1. (11-24)-oriented Fe4La4Se5S5 surface (P6_322), from the bulk band edges: ML-DFT-r2SCAN ionization potential (IP) 4.65 eV
2. AlCr2Bi3O9 (Pnma): ML-DFT-HSE06 high-frequency relative permittivity 5.82
3. PtSn2(111)/NaI(100) junction: ML-r2SCAN+rVV10 (remark: this method failed a lab check) work of separation 0.29 J/m^2
4. ZrP3Rh2Se6 (Pm), diffusion of interstitial Se, path: the easiest: ML-r2SCAN+rVV10 on a learned potential's paths activation energy for migration 0.54 eV
5. GaAl7O12 (gallium aluminum oxide) (R-3), Si-for-Ga substitution (Si_Ga), optimal growth conditions for forming the defect: ML-r2SCAN with HSE06 band edges (remark: further charges may be stable) E_form (EF at midgap) 0.74 eV
6. Sr2PtZrO6 (P21/c), Sr migration by the vacancy mechanism, charge: 2, path: the easiest: ML-HSE06 on a learned potential's paths activation energy for migration 3.02 eV
7. Mg3N2 (magnesium nitride) (R-3c): ML-DFT-HSE06 high-frequency relative permittivity 5.15
8. amorphous Si49La30Al21 oxide: an ML model of a learned potential mass density ρm 3.73 g/cc
9. 6H SiC(0001)B/AgYTe2(100) heterojunction: ML-r2SCAN+rVV10 with HSE06 band edges barrier height for holes going from the film to the substrate -1.49 eV
10. NiTiMoO6 (P21/c): ML-r2SCAN+U ΔHf -2.23 eV per atom
11. interface of β-Ga2O3 with β-(AlxGa1−x)2O3 (x = 0.125), strained to β-Al0.5In0.5GaO3 (001): an ML model of a dielectric-dependent hybrid + SOC (remark: this method failed a lab check) barrier height for electrons going from the first layer to the second layer 0.17 eV
12. (001)-oriented beta-K2SO4-type rubidium tetrabromozincate surface: ML-r2SCAN+rVV10 surface energy σ 0.18 J/m^2
13. Cr(110)–α-silicon nitride-type Si3N4(10−10) interface: ML-r2SCAN+rVV10 with HSE06 band edges n-SBH 3.61 eV
14. a-Si0.45Zr0.41La0.14Ox: ML-DFT-r2SCAN (remark: a learned potential made the glass) static dielectric constant ε0 12.9
15. amorphous Si52Mg41Y7 oxide: ML-DFT-HSE06 (remark: a learned potential made the glass) estimated Eg (with band tails) 5.51 eV
16. (10-10)-oriented HfSi2O3 surface (P-62m): ML-DFT-r2SCAN surface energy σ 0.79 J/m^2
17. OsCu3CoFe2Ta9 (P-62m): ML-DFT-r2SCAN estimated Eg 0.00 eV
18. Mg3Zn2SiAu2 (P-4m2): ML-DFT-HSE06 estimated Eg 0.00 eV
19. a-ZnSrOx (Zn:Sr = 69:31): ML-r2SCAN+rVV10 (remark: a learned potential made the glass) material density 5.15 g/cc
20. W5Sn3Se (tungsten tin selenide) (P6_3/mcm), (0001) face: ML-DFT-r2SCAN electron work function 4.37 eV
21. Na3Y3NpS8 (R-3m): ML-DFT-r2SCAN high-frequency dielectric constant ε∞ (r2SCAN) 4.74
22. K2Li2US4 (potassium lithium uranium sulfide) (C2/m): ML-DFT-r2SCAN average lattice thermal conductivity κL at room temperature without isotope scattering (Boltzmann transport equation, r2SCAN) 2.38 W/(m·K)
23. stack with a mixed oxide of aluminum (50%) and lithium (50%) between amorphous SiO2 and amorphous HfO2: ML-DFT-r2SCAN (remark: a learned potential made the glass; this method failed a lab check; the HfO2 is largely crystalline) threshold-voltage change (ΔVTH) -0.511 V
24. GaB2 (P63/mmc), (11-20) surface: ML-DFT-r2SCAN surface energy σ 1.11 J/m^2
25. intermetallic Au4Sc3Cu3 (P3m1): ML-DFT-HSE06 estimated Eg 0.00 eV
26. a-P0.44Mg0.29Ti0.27Ox: ML-r2SCAN+rVV10 (remark: a learned potential made the glass) Young's modulus (Y) 80 GPa
27. VPt3/c-BN(110) metal-semiconductor junction: ML-DFT-r2SCAN specific interfacial energy 3.67 J/m^2
28. monoclinic BiBa2SbO6, C-for-Sb substitution (C_Sb), optimal growth conditions for forming the defect: ML-r2SCAN with HSE06 band edges (remark: further charges may be stable) E_form (EF at midgap) 2.87 eV
29. FeGe/Si(111) metal-semiconductor junction, with interfacial Al: ML-DFT-r2SCAN specific interfacial energy 0.90 J/m^2
30. MnAlV3Os (P4/mmm): ML-DFT-r2SCAN elastic shear modulus 103 GPa
31. amorphous silicon strontium yttrium oxynitride (Si0.76Sr0.13Y0.11O1.682N0.089): ML-r2SCAN+rVV10 (remark: a learned potential made the glass) Young's modulus (Y) 74 GPa
32. Pd solute in Al at 550 K: ML-DFT-r2SCAN grain boundary segregation free energy -0.38 eV